Predictions of a model fitted to DFT for materials that may not exist (not calculations):

crystal  symmetry  case  functional  remark  result
interface of YxBi1−xScO3 (x = 0.5) with BaGeO3, strained to CaSnO3 (001)  -  -  an ML model of a dielectric-dependent hybrid+SOC  this method failed a lab check  electron barrier from the first layer into the second -3.10 eV
ZnRhSn  F-43m  -  ML-r2SCAN  -  estimated band gap 0.00 eV
Ba7SrTa32O88  P312  -  ML-HSE06  -  estimated band gap 5.07 eV
β-Ga2O3(001) covered by Yb3Ge5  -  -  ML-r2SCAN  -  interface energy -1.65 J/m²
KBaZnInO4  P-1  -  ML-r2SCAN  -  bulk modulus 65 GPa
interface of ZnSe with ZnS1−xPox (x = 0.1875), strained to ZnSe (001)  -  -  ML-HSE06+SOC  this method failed a lab check  electron barrier from the first layer into the second 0.00 eV
SrTi2Pt3(131) surface  Cmmm  -  ML-r2SCAN  -  work function 3.48 eV
LaPtSe  P213  (100) surface  ML-r2SCAN  -  work function 3.44 eV
TiCo6Al5  Cmmm  (010) surface  ML-RPBE  -  adsorption energy of COOH by RPBE -1.12 eV
Sr6Sm3TaNb2O18  P-1  -  ML-r2SCAN  -  hole mass 6.4 m_e
Eu2Mg4AgSc3  P-4m2  -  ML-r2SCAN  -  plasma frequency 2.32 eV
Na2SCl6  Fm-3m  (110) surface, from the bulk band edges  ML-HSE06  -  ionization energy 7.60 eV
non-crystalline As34Ga7Ge9S50  -  -  an ML model of a learned potential  -  density 3.29 g/cm³
interface of In0.5Al0.0625Ga0.4375As with In0.5625Al0.375Ga0.0625As0.75P0.25, strained to InP (001)  -  -  ML-HSE06+SOC  this method failed a lab check  hole barrier from the first layer into the second 0.24 eV
non-crystalline SiYMgOxNy (Si:Y:Mg = 63:19:18, O:N = 67:33)  -  -  ML-HSE06  a learned potential made the glass  estimated gap with tail states 4.48 eV
Tm6Zn23P  Fm-3m  Tm_Zn–Zn_Tm double antisite, charge: 0  ML-r2SCAN  -  energy to exchange two nearby atoms 2.75 eV